Surrogate-model predictions

At the ML-estimated HSE06 level, interstitial H beside Na substituting for Hf in monoclinic HfO2 in P21/c (remark: shallow levels aren't counted) shows a 0/-2 charge-state transition energy above the VBM of 1.4 eV.
According to surrogate r2SCAN, carbon migration by the interstitial mechanism in ZrO2 in P21/c (monoclinic, charge 0) has a migration energy of 1.98 eV.